Estimated by a model fitted to DFT

compound & space group & case & theory & remark & result \\
\hline
monoclinic HfO2 & - & Mg on the Hf sublattice next to P at a site normally held by O & estimated HSE06 & shallow levels aren't counted & +3/+1 thermodynamic level below the CBM 3.1 eV \\
diamond cubic Si & Fd-3m & Mg substituting for Si directly beside the Ti-on-Si substitution & ML-HSE06 & shallow levels aren't counted & transition level below conduction band (+1/0) 1.1 eV \\